formula & space group & system & method & remark & result \\
\hline
tetragonal AuTi₂NbC & P4/mmm & - & ML-DFT (r2SCAN) & - & shear modulus of elasticity 110 GPa \\
rhodium containing dissolved potassium at 800 kelvin & - & - & ML-DFT (r2SCAN) & - & grain-boundary segregation free energy ΔG_seg -1.70 eV \\
aluminum containing dissolved sodium at 550 kelvin & - & - & ML-DFT (r2SCAN) & - & grain-boundary segregation free energy ΔG_seg -0.81 eV \\
MgHf4N5 & I-43d & - & ML-DFT (r2SCAN) & - & shear modulus of elasticity 179 GPa \\
Pnma YCuS2(100) on Pm-3m RbAu(110) & - & - & ML-r²SCAN+rVV10 with HSE06 band edges & - & valence band lineup (YCuS₂ measured from RbAu) -1.39 eV \\
orthorhombic GeB₁₀Os₆PtRh₆ (2 1 0) & Pnma & - & ML-DFT (r2SCAN) & - & surface energy γ 2.20 J/m² \\
FrH & F-43m & (110) surface & ML-r²SCAN+rVV10 & - & E_vac − E_VBM 3.45 eV \\
PbZr₀.₇₅Ti₀.₂₅O₃/CaZrO₃ interface, (001) orientation, at the in-plane lattice constant of BaSnO₃ & - & - & an ML model of a dielectric-dependent hybrid + SOC & this method failed a lab check & conduction band lineup (CaZrO₃ measured from PbZr₀.₇₅Ti₀.₂₅O₃) 1.53 eV \\
Fm-3m Cu(111) on Pmc21 InGaN2(010) [wurtzite (10-10)] & - & - & ML-r²SCAN+rVV10 with HSE06 band edges & this method failed a lab check & Schottky barrier to the conduction band 0.25 eV \\
Na6HfO5 & I4mm & - & ML-r²SCANh & - & estimated E_g 3.94 eV \\
monoclinic TiNaS₄ (1 0 0) & C2/c & from the bulk band edges & ML-DFT (r2SCAN) & - & E_vac − E_VBM 4.95 eV \\
monoclinic V₄FeMnO₁₂ & C2 & - & ML-r²SCAN+U and HSE06 & - & static dielectric constant 9.3 \\
glassy W₀.₄₉Bi₀.₄₃La₀.₀₈O₁.₈₈₅N₀.₂₃₃ & - & - & ML-r²SCAN with HSE06's shift & a learned potential made the glass; this method failed a lab check & estimated optical band gap (Tauc) 3.51 eV \\
monolayer HfSe2 on NiTe2 & - & - & ML-r²SCAN+rVV10 & - & unrelaxed W_sep 0.28 J/m² \\
orthorhombic Se₂Pd₅Ge (2 2 1) & Cmmm & - & ML-DFT (r2SCAN) & - & work function Φ 4.96 eV \\
rhombohedral AgPt₂Rh & R3̄m & - & ML-DFT (r2SCAN) & - & intraband plasma frequency 6.62 eV \\